- K10Li4Nb2Te4S (Pmmn): ML-r2SCAN density 2.4 g/cm³
- BaPdO2 (Pmna): ML-r2SCAN density 6.6 g/cm³
- Sc3Co2Ge7 (Cmmm): ML-r2SCAN density 6.3 g/cm³
- La5Sn2Ni2 (Cmce): ML-r2SCAN density 6.7 g/cm³